Estimates, from a fitted model

For each compound: ML-estimated mean atomic volume [Å³]; ML-estimated formation enthalpy [eV atom⁻¹]; ML-estimated melting temperature T_m [K]
PdS₃I 25.7 -0.18 662
YInNi2 17.39 -0.44 1468
Rb(MnCl)₂ 25.2 -1.33 1003
HfFe6P6 12.28 -0.65 1631
Cl4H8N2Na3O2W 13.64 -1.09 612
Nd14Na3As6O36 14.23 -3.03 1897
GaCoSeO4F 12.25 -1.64 1206
Na₂BeGe₂O₆ [Fdd2] 12.74 -2.22 1276
Na7SrBi2B15O30 [R32] 12.15 -2.45 1112
Li₃Sn₂S₂ 20.3 -0.89 937
Fe₇Cr₄O₄ 10.60 -0.79 1674
PrBi6S8 26.1 -0.61 1158
SrSbS2F 22.3 -1.88 1116
Na2CdGeS4 23.9 -0.95 1098
GeK₂MgO₄ 15.49 -2.35 1536
KRb₂AgF₆ [Fm3̄m] 18.18 -2.31 883
In₂GeSe₄ 26.2 -0.50 996
Li₂NO 9.75 -1.27 870
LaFeGe₂O₇ 12.66 -2.36 1550
NiSbCe 22.8 -0.93 1547
Ca₀.₁Nb₃Sn₀.₉H₅I₃O₂ 18.68 -0.89 852
Pr₆H₂CaO₄ 19.09 -2.13 1760
Zn₄As₃C₃S₀.₀₃N₃O₁₂.₉₇ 14.05 -1.24 874
ScCr₁.₉₅Ga₀.₀₅AgH₄S₁₀ [P1̄] 17.90 -0.62 872
MnSc₂WO₇ 11.52 -2.99 1851
Ba4TbC3BrO12 15.74 -2.67 1546
Rb₅SiHgAs₅Sn 33.0 -0.48 965
CeIrRh₄Si₂ 15.24 -0.92 1829
Zr₃Si₂P₆HO₂₅ [P3̄1c] 13.52 -2.90 1491
Ba₅Cd₂Nb₄O₂ 26.7 -0.83 1221
KLi2C4O4F3 11.99 -1.73 599
KTeH₆C₂Br₃ 18.19 -0.38 426